Output of a DFT surrogate for real and hypothetical materials (not first-principles results):

We ran ML-DFT (r2SCAN) on Ga<sub>2</sub>CoSnS<sub>6</sub> [P-1, no. 2] and found that its E<sub>form</sub> is -0.62 eV/atom.
When Co<sub>4</sub>IrSn<sub>5</sub> [R3m, no. 160] is calculated with ML-DFT (r2SCAN), the elastic shear modulus is 59 GPa.
When a film of TiN(001) on β-silicon nitride-structured Si<sub>3</sub>N<sub>4</sub>(10−10) is calculated with ML-r²SCAN+rVV10 (remark: this method failed a lab check), the separation work is 1.95 J m-2.
We ran ML-DFT (r2SCAN) on a-Al<sub>2</sub>O<sub>3</sub> with a Co<sub>3</sub>Sc metal gate (remark: a learned potential made the glass; this method failed a lab check) and found that its effective work function of the metal on the dielectric is 3.72 eV.
We ran ML-DFT (r2SCAN) on a neutral oxygen-site vacancy in Ra<sub>2</sub>SrTeO<sub>6</sub> [Fm-3m, no. 225] (in the oxygen-rich limit) and found that its formation enthalpy is 3.87 eV.
We ran ML-DFT (r2SCAN) on a film of Mg<sub>3</sub>La on InP(100) and found that its areal energy density of the interface is -1.20 J m-2.
When glassy 64.2SiO<sub>2</sub>-18.7SrO-13.5ZrO<sub>2</sub>-3.6B<sub>2</sub>O<sub>3</sub> (mol%) is calculated with ML-DFT (r2SCAN) (remark: a learned potential made the glass), the total dielectric constant (electronic + ionic) is 7.16.
We ran ML-DFT (r2SCAN) on the TaMoSb (112) surface [P4/nmm, no. 129] and found that its DFT-r2SCAN adsorption energy of atomic carbon is 1.87 eV.
We ran ML-r²SCAN with HSE06 band edges on a germanium-on-zinc substitution in ZnF<sub>2</sub> [Pbcn, no. 60] (remark: further charges may be stable) and found that its donor level (+/0) above E<sub>v</sub> is 4.58 eV.
We ran ML-r²SCAN+rVV10 on the LiDySe<sub>2</sub> (11-20) surface [R-3m, no. 166] (remark: 4f levels left out) and found that its VBM depth below vacuum is 5.41 eV.
When the (211) surface of Ca3Ti3Nb4O19 [Fm-3m] (from the bulk band edges) is calculated with ML-hybrid DFT (HSE06), the VBM depth below vacuum is 7.54 eV.
We ran ML-r²SCAN with HSE06 band edges on a chromium-on-tantalum substitution in NiTa<sub>2</sub>O<sub>6</sub> [Pbcn, no. 60] (remark: further charges may be stable) and found that its donor level (+/0) above E<sub>v</sub> is 1.35 eV.
When the interface of HgCdTe (Hg fraction 0.6875) with HgMgTe (Hg fraction 0.5625) grown on MgTe(110) is calculated with ML-HSE06 with spin–orbit coupling (remark: this method failed a lab check), the VBM of Hg<sub>0.6875</sub>Cd<sub>0.3125</sub>Te relative to Hg<sub>0.5625</sub>Mg<sub>0.4375</sub>Te is 0.36 eV.
We ran ML-hybrid DFT (HSE06) on amorphous Si46Mg29Y25 oxynitride with 32% N (remark: a learned potential made the glass) and found that its estimated bandgap energy with band tails included is 4.25 eV.
We ran ML-hybrid DFT (HSE06) on the (100) facet of Cs2 F7 K1 Zn2 [I4/mmm] (from the bulk band edges) and found that its VBM depth below vacuum is 7.27 eV.
When NaSn<sub>2</sub>(AsO<sub>4</sub>)<sub>3</sub> [R-3c, no. 167] is calculated with ML-DFT (r2SCAN), the ε(0) is 8.0.